Compound	Symmetry	Functional	Spin-splitting coefficient α for conduction electrons [eV Å]
monoclinic Sr<sub>3</sub>BaSb<sub>2</sub>O<sub>9</sub>	P2<sub>1</sub>/c, no. 14	ML-r²SCAN + SOC	0.0000
Ba10Ta4Tl3IrO26	Cmmm	ML-r²SCAN + SOC	0.0000